Machine-learning estimates, not calculations

A vacancy of O next to interstitial Mn in HfZrO4 (Pc) (an ordered alloy) was studied in ML-HSE06 (remark: shallow levels aren't counted), where its position of the +1/0 level above the VBM equals 3.96 eV.